Task: estimate the ML-r2SCAN result for C4H14N12O2 in P21/c (temperature: 300).
Answer: average lattice thermal conductivity κL at 300 K without isotope scattering (Boltzmann transport equation, r2SCAN) 2.30 W/m-K

Q: What does ML-r2SCAN give for amorphous La0.68N0.32 (2.382 g/cm3) (remark: a learned potential made the glass)?
A: The static k value is 19.3.

Task: estimate the ML-r2SCAN+rVV10 result for monoclinic Ti2Ag2Se5 in #15.
Answer: shear modulus G 17.7 GPa

Q: What does ML-r2SCAN+rVV10 give for the (131) surface of MgV2O6 in C222?
A: The surface energy γ is 0.73 J m-2.

Q: What does ML-HSE06, on the structure from r2SCAN+U give for Ba2FeSO6 in Fm-3m?
A: The high-frequency dielectric constant ε∞ is 3.95.

Task: estimate the ML-r2SCAN result for rhombohedral IrRhTi2 in #167.
Answer: plasma energy ħω_p 4.52 eV

Task: estimate the ML-r2SCAN+rVV10 result for trigonal ZrInI3 in #162.
Answer: shear modulus G 8.5 GPa

Task: estimate the ML-r2SCAN result for trigonal WIrRhO6 in #150.
Answer: shear modulus G 102 GPa

Task: estimate the ML-r2SCAN result for amorphous silicon titanium oxynitride (Ti/(Si+Ti) = 0.06, N/(N+O) = 0.18) (remark: a learned potential made the glass).
Answer: estimated Eg (with band tails) 2.46 eV

Task: estimate the ML-r2SCAN result for monoclinic CuAgTe2Pb2F2(110) surface in #9 (from the bulk band edges).
Answer: ionization potential 4.54 eV

Q: What does ML-r2SCAN give for the C_N–N_C double antisite in orthorhombic Ge2CN4 in #41 (charge: 0)?
A: The energy required to interchange two atoms on nearby lattice sites is 2.83 eV.

Q: What does ML-r2SCAN+rVV10 give for amorphous Si0.3Te0.52Se0.18 (remark: a learned potential made the glass)?
A: The mass density ρm is 4.18 g/cc.

Task: estimate the ML-HSE06 result for a Ru interstitial (Ru_i) in trigonal IrRuF6 in #149 (remark: further charges may be stable).
Answer: (0/+) charge transition level above the VBM 1.19 eV

Q: What does ML-r2SCAN give for KSi2Se4 in C2/m?
A: The average lattice thermal conductivity κL at 300 K without isotope scattering (Boltzmann transport equation, r2SCAN) is 0.86 W/m-K.

Q: What does ML-HSE06 give for rhombohedral TaTi7Ni8O24 in #146?
A: The estimated Eg is 0.35 eV.

Q: What does ML-r2SCAN+rVV10 with HSE06 band edges give for Fm-3m BaTe(100) on Fm-3m ScN(100)?
A: The band offset VBM(BaTe) − VBM(ScN) is -0.42 eV.